the β-(InxGa1−x)2O3 (x = 0.25)/β-AlInxGa1−xO3 (x = 0.5) interface, pseudomorphic on β-Ga2O3(010) was studied in an ML model of a dielectric-dependent hybrid + SOC (remark: this method failed a lab check), where its CBO (β-AlIn0.5Ga0.5O3 relative to β-In0.5Ga1.5O3) equals 0.54 eV.

Within ML-r²SCAN, amorphous Si–Ti–Sc–O–N (16.7 at.% Si, 12.1 at.% Ti, 6.8 at.% Sc, 58 at.% O and 6.4 at.% N) (remark: a learned potential made the glass) is found to have a formation energy per atom of -2.87 eV atom⁻¹.

Within ML-r²SCAN, a (1 0 0)-oriented Hg2EuTaO6 surface (#14) is found to have a VBM depth below vacuum of 6.06 eV.

amorphous GaAs (atomic ratio Ga:As = 74:26) was studied in ML-r2SCAN+rVV10 (remark: a learned potential made the glass), where its formation energy per atom equals -0.02 eV atom⁻¹.

Within ML-r²SCAN, sulfur in aluminum at 800 K is found to have a Gibbs energy of GB segregation of -1.03 eV.

the AlxGa1−xAs (x = 0.125)/In0.1875Al0.0625Ga0.75P interface, pseudomorphic on Al0.5Ga0.5As(001) was studied in ML-HSE06 + SOC (remark: this method failed a lab check), where its CBO (In0.1875Al0.0625Ga0.75P relative to Al0.125Ga0.875As) equals 0.12 eV.

Within ML-r²SCAN, CePt4P2 (#62) is found to have an estimated electronic band gap of 0.00 eV.

Within ML-r2SCAN0, AlOsS3 (#12) is found to have an enthalpy of formation of -0.78 eV atom⁻¹.

Within ML-r2SCAN+rVV10 with HSE06 band edges, single-layer ZrS2 in contact with HfSiS (remark: this method failed a lab check) is found to have a barrier height ΦBn of 0.26 eV.

Y3MgRhIr2In2 (#38) was studied in ML-r²SCAN, where its plasma frequency ωp equals 3.17 eV.

a (0 1 2)-oriented Ag2GeMo2S3 surface (#6) was studied in ML-r2SCAN+rVV10, where its γ_surf equals 0.97 J/m².

Within ML-r2SCAN with HSE06's shift, amorphous Si53Al28La10Sr9 oxide (remark: a learned potential made the glass; this method failed a lab check) is found to have an estimated Tauc gap of 6.64 eV.

Within ML-r²SCAN, a (0 0 1)-oriented Sr2CaTcH13 surface (#129) is found to have a VBM depth below vacuum of 5.26 eV.

a (0 1 0)-oriented LiLu2FeO surface (#65) was studied in ML-r²SCAN, where its γ_surf equals 0.87 J/m².

Within ML-r2SCAN+rVV10, C13H18BrNO2 (#2) is found to have a shear modulus G of 5.2 GPa.

Within ML-r²SCAN, ScGa3P4 (#215) is found to have an average linear thermal expansion coefficient at room temperature of 4.7 ppm/K.

a Tl (0001) coating on β-NaFeO2-structured LiGaO2 (100) was studied in ML-r2SCAN+rVV10 with HSE06 band edges, where its barrier height ΦBn equals 1.78 eV.

Within ML-HSE06 + SOC, the GaAs1−xSbx (x = 0.375)/InAs1−xPx (x = 0.75) interface, pseudomorphic on InP(110) (remark: this method failed a lab check) is found to have a CBO (InAs0.25P0.75 relative to GaAs0.625Sb0.375) of -0.09 eV.

Within ML-r²SCAN, SrCa2GeS4 (#40) is found to have an electron effective mass of 0.44 m_e.

Within ML-r2SCAN+rVV10, Pm-3m HfRu(111) on R-3m CuRhO2(10-14) (remark: this method failed a lab check) is found to have an interfacial work of separation of 4.27 J/m².

Within ML-r²SCAN, LiRa2IO6 (#225) is found to have an effective hole mass of 2.98 m_e.

Within ML-r²SCAN, largely disordered Ta3Ba in contact with amorphous SiO2 (remark: a learned potential made the glass; this method failed a lab check) is found to have an effective gate work function φm,eff of 2.85 eV.

Interstitial C in Al2SnO5 (Cmcm) was studied in an ML model of the study of a defect (r2SCAN, against HSE06's band edges) (remark: further charges may be stable), where its ΔHf of the defect at EF = E_VBM + Eg/2 in its most favorable growth limit equals 2.96 eV.

crystalline HfTl in contact with amorphous ZrO2, interfacial oxygen 7 nm⁻² was studied in ML-r²SCAN (remark: a learned potential made the glass; this method failed a lab check), where its effective gate work function φm,eff equals 3.76 eV.

Within ML-r2SCAN+rVV10 with HSE06 band edges, Pnma SrIn2O4(001) on Imma Ca3GeO(121) is found to have a VBO (SrIn2O4 relative to Ca3GeO) of -4.06 eV.

Within ML-r²SCAN, Lu8P12PdRh3 (#62) is found to have an estimated electronic band gap of 0.00 eV.

an amorphous SiO2/HfO2 stack with an oxide layer whose cations are 75% germanium and 25% scandium was studied in ML-r²SCAN (remark: a learned potential made the glass; this method failed a lab check; the HfO2 is largely crystalline), where its threshold voltage shift equals -0.074 V.

a (0 0 1)-oriented KCuSc2Se4 surface (#63) was studied in ML-r2SCAN+rVV10, where its γ_surf equals 0.60 J/m².

ScVO4 (110) covered by KF (100) was studied in ML-r2SCAN+rVV10 (remark: this method failed a lab check), where its interfacial work of separation equals 0.46 J/m².

amorphous GaTeS (atomic ratio Ga:Te:S = 8:60:32) was studied in ML-r2SCAN+rVV10 (remark: a learned potential made the glass), where its modulus of elasticity equals 20.3 GPa.

ordered AcGa0.5Al0.5O3 (#146) was studied in ML-r²SCAN, where its static dielectric constant κ equals 25.9.

Within ML-HSE06 + SOC, the AlSb/Hg0.1875Cd0.125Mg0.6875Se interface, pseudomorphic on InP(001) (remark: this method failed a lab check) is found to have a VBO (AlSb relative to Hg0.1875Cd0.125Mg0.6875Se) of 1.74 eV.